Estimates for ideal, clean interfaces

| Compound | Theory | Remark | Work of separation [J/m²] |
|---|---|---|---|
| NdMg$_2$(100)/KF(100) junction | surrogate r2SCAN+rVV10 | this method failed a lab check: work of separation | 0.52 |
| MoN(10$\bar{1}$0)/Zr$_3$O(10$\bar{1}$1) junction | surrogate r2SCAN+rVV10 | - | 3.95 |
| Fd-3m Bi2Ru2O7(111) on R-3m Bi3Se4(0001) | surrogate r2SCAN+rVV10 | - | 0.66 |
| Hf$_2$Ge(101)/MoSe$_2$(0001) junction | surrogate r2SCAN+rVV10 | this method failed a lab check: work of separation | 0.75 |
| P-6m2 WC(10-10) on I4/mcm W2B(211) | surrogate r2SCAN+rVV10 | - | 5.36 |
| R-3c Ti2O3(11-20) on P-6m2 MoP(10-11) | surrogate r2SCAN+rVV10 | - | 2.18 |
| P6/mmm AlB2(10-12) on P4/mmm TaRu(101) | surrogate r2SCAN+rVV10 | - | 4.04 |
| interface between TiN(001) and Sr-terminated SrVO$_3$(001) | surrogate r2SCAN+rVV10 | this method has passed no lab check, and failed one on pairs that react | 0.93 |
| PaIr$_3$(100)/CdTe(100) junction | surrogate r2SCAN+rVV10 | this method failed a lab check: work of separation | 2.29 |
| In(001)/tetragonal HfO$_2$(001) junction | surrogate r2SCAN+rVV10 | this method failed a lab check: work of separation | 0.47 |
| CoSi(110)/BiInO$_3$(010) junction | surrogate r2SCAN+rVV10 | this method failed a lab check: work of separation | 2.04 |
| Cs(100)/V$_3$S(110) junction | surrogate r2SCAN+rVV10 | - | 0.77 |
| Im-3m Fe(110) on Pm-3n Mo3Ga(110) | surrogate r2SCAN+rVV10 | - | 5 |
| ZrSe$_2$(0001)/hexagonal ZnS(0001)A junction | surrogate r2SCAN+rVV10 | - | 0.15 |
| Ba$_3$SnO(100)/MgPd(100) junction | surrogate r2SCAN+rVV10 | - | 2.11 |
| NdGa$_2$(10$\bar{1}$2)/TlCl(100) junction | surrogate r2SCAN+rVV10 | this method failed a lab check: work of separation | 1.09 |
| interface between Ni(111) and B-terminated W$_2$B(001) | surrogate r2SCAN+rVV10 | this method has passed no lab check, and failed one on pairs that react | 4.66 |
| Au(111) on LiF(110) (rock salt structure) | surrogate r2SCAN+rVV10 | this method failed a lab check: a work of adhesion's change between two substrates | 0.45 |
| Y$_2$C(10$\bar{1}$4)/TaC(100) junction | surrogate r2SCAN+rVV10 | - | 2.37 |
| Pm-3m YMg(110) on P-31m Ta2N(0001) | surrogate r2SCAN+rVV10 | - | 3.59 |
| fcc Co(110)/Nb$_3$S$_4$(10$\bar{1}$0) junction | surrogate r2SCAN+rVV10 | - | 2.13 |
| Nb$_2$GaC(0001)/Ag$_2$BaGeS$_4$(110) junction | surrogate r2SCAN+rVV10 | this method failed a lab check: work of separation | 2.74 |
| interface between Re(0001) and Sr-terminated SrZrO$_3$(010) | surrogate r2SCAN+rVV10 | this method failed a lab check: a work of adhesion's change between two substrates | 0.99 |
| PtSn(10$\bar{1}$1)/ThGe(100) junction | surrogate r2SCAN+rVV10 | - | 2.68 |
| Pt$_2$B(0001)/Cu$_3$Al(001) junction | surrogate r2SCAN+rVV10 | - | 3.79 |
| LuRh$_2$(111)/Mo(110) junction | surrogate r2SCAN+rVV10 | - | 4.98 |
| ZrGe(110)/ZrTe(10$\bar{1}$0) junction | surrogate r2SCAN+rVV10 | - | 1 |
| PdHg(111)/Ti(0001) junction | surrogate r2SCAN+rVV10 | - | 3.79 |
| HfSi$_2$(010)/MgO$_2$H$_2$(0001) junction | surrogate r2SCAN+rVV10 | this method failed a lab check: work of separation | 0.32 |
| tetragonal YSi$_2$(001)/ZrMo$_2$(100) junction | surrogate r2SCAN+rVV10 | - | 4.45 |
| Fm-3m ScB12(111) on P63/mmc Ta2AlC(0001) | surrogate r2SCAN+rVV10 | - | 8.03 |
| ZrPtGe(001)/Ge(110) junction | surrogate r2SCAN+rVV10 | this method failed a lab check: work of separation | 2.29 |